Estimated by a model fitted to DFT

| Crystal | Functional | Work of separation [J/m²] |
|---|---|---|
| hexagonal Sc₅Si₃(101̄0) deposited on tetragonal Gd₂BiO₂(103) | estimated r²SCAN+rVV10 | 2.4 |
| cubic aluminum(100) deposited on tetragonal PdHg(101) | estimated r²SCAN+rVV10 | 2.5 |